A machine-learned model estimated all of the following values to approximate the stated functional; they are not calculations or measurements. Some random noise has been added.

In the case of Ir (111) on Sr-terminated SrHfO3 (010) (orthorhombic perovskite structure) with 10.0 atoms/nm² of Mg between them (remark: not checked against measurements), the relaxed separation energy per unit area from ML-predicted r2SCAN is 0.12 J/m2.
For the Nb_Si–Ta_i complex in Si, the ML-predicted HSE06 binding energy (positive if they attract) (between neutral defects) is about 1.8 eV.
The ML-predicted r2SCAN data give the work of separation after relaxation for Ir (111) on Ni2B (101) (CuAl2 structure) with S at 0.57 monolayer coverage between them (remark: not checked against measurements) as 1.4 J/m2.
Q: What is the ML-predicted r2SCAN relaxed work of separation (impurity left on the energetically preferred surface) for the Sn (100)/TaC (001) (rock salt structure) interface with 1.1e15 N atoms per square centimetre (remark: not checked against measurements)? A: 0.60 J/m2.
We consider the Al3Sc (111)/HfC (001) (rock salt structure) junction incorporating 9.3 B atoms per square nanometre (remark: this method has passed no lab check, and failed one on pairs that react), for which the ML-predicted r2SCAN+rVV10 impurity-modified work of separation is about 3.23 J/m2.
The association energy (neutral pair from neutral constituents, positive = bound) that ML-predicted HSE06 assigns to a pair made of a substitutional N atom and a substitutional S atom in Ge is about 2.2 eV.
This section concerns the Se-on-Si substitution at the SrGe (relaxed from COD 2311053)/Si (110) interface (remark: an idealized interface), whose dopant segregation energy (best interface site relative to the semiconductor interior, negative if the interface is preferred) in ML-predicted r2SCAN is -3.17 eV.
At the ML-predicted r2SCAN level, the dopant segregation energy (best interface site relative to the semiconductor interior, negative if the interface is preferred) for a single Ag interstitial at the interface of a-PrYO3 on Ge (001) (remark: an idealized interface; a learned potential made the glass) is about -1.4 eV.
Turning to the RuAl (110)/LaAlO3 (10-14) (rhombohedral perovskite structure) interface after the addition of C impurities at 7.4e14 cm⁻² (remark: not checked against measurements), the ML-predicted r2SCAN relaxed separation work amounts to 1.12 J/m2.
For reference, the ML-predicted HSE06 E_b (energy cost of separating the pair) for neutral defects for a nearest-neighbor Ru_Ga–H_i pair in zinc blende gallium monophosphide (F-43m, no. 216) is about 1.1 eV.
With ML-predicted r2SCAN, the relaxed work of adhesion for an overlayer of Ta (110) on BaO (110) (rock salt structure) with an amount of N equivalent to 1/3 ML at the buried interface (remark: not checked against measurements) is 1.44 J/m2.
Result for the tungsten–zinc complex (W_i–Zn_Si) in diamond cubic Si (Fd-3m, cubic), ML-predicted HSE06 level, pairing energy (neutral pair from neutral constituents, positive means attraction): 2.5 eV.
In the ML-predicted r2SCAN description of the Mo interstitial at the Sr5Ge3/Ge (110) interface (remark: an idealized interface), the solute segregation energy (energy with the dopant at its preferred interface site less that with it in the semiconductor) is -2.11 eV.
In this work, the pairing energy (neutral pair from neutral constituents, energy released on pairing) for a defect pair of chromium replacing zinc and hydrogen at an interstitial site (Cr_Zn–H_i) in wurtzite ZnO (No. 186) at the ML-predicted HSE06 level is 1.0 eV.
The predicted Eb for neutral pair from neutral constituents (energy cost of separating the pair) for a nearest-neighbor Be_Ge–In_Ge pair in zinc blende SiGe (#216, an ordered alloy), using ML-predicted HSE06, is about 0.42 eV.
